* P63mc ZnS(0001)B [4H polytype] on Fd-3m Si(100), fit 3: ML-r²SCAN+rVV10 (remark: this method failed a lab check) work per unit area to separate the interface into two free surfaces 1.59 J m⁻²
* P3221 SiO2(10-11) on I-42d AgGaS2(110): ML-r²SCAN+rVV10 (remark: this method failed a lab check) work per unit area to separate the interface into two free surfaces 1.67 J m⁻²
* TiAl₃ (112) on a WSi₂ (101) substrate: ML-r²SCAN+rVV10 (remark: this method failed a lab check) work per unit area to separate the interface into two free surfaces 3.07 J m⁻²
* Ag₃PS₄ (010) on a SrSnO₃ (010) substrate: ML-r²SCAN+rVV10 (remark: this method failed a lab check) work per unit area to separate the interface into two free surfaces 0.78 J m⁻²
* P63/mmc WSe2(0001) on Fm-3m Mg2Sn(111): ML-r²SCAN+rVV10 (remark: this method failed a lab check) work per unit area to separate the interface into two free surfaces 0.41 J m⁻²
* BeO (101̄0) on an Y₃Ge₅ (010) substrate: ML-r²SCAN+rVV10 (remark: this method failed a lab check) work per unit area to separate the interface into two free surfaces 0.96 J m⁻²
* R-3m Sb2Te3(0001) on Imm2 SrSi6N8(100): ML-r²SCAN+rVV10 (remark: this method failed a lab check) work per unit area to separate the interface into two free surfaces 0.45 J m⁻²
* ZrGe₂ (010) on a BeSe (110) substrate: ML-r²SCAN+rVV10 (remark: this method failed a lab check) work per unit area to separate the interface into two free surfaces 1.10 J m⁻²
* CrCl₃ (0001) on a Lu₂O₃ (110) substrate: ML-r²SCAN+rVV10 (remark: this method failed a lab check) work per unit area to separate the interface into two free surfaces 0.38 J m⁻²
* MoSi₂ (001) on a CuGaS₂ (101) substrate: ML-r²SCAN+rVV10 (remark: this method failed a lab check) work per unit area to separate the interface into two free surfaces 1.32 J m⁻²
* Ta₃Al₂C (100) on a PbF₂ (111) substrate: ML-r²SCAN+rVV10 (remark: this method failed a lab check) work per unit area to separate the interface into two free surfaces 1.60 J m⁻²
* CaCN₂ (011̄2) on a Cu₂MgSiS₄ (010) substrate: ML-r²SCAN+rVV10 (remark: this method failed a lab check) work per unit area to separate the interface into two free surfaces 0.55 J m⁻²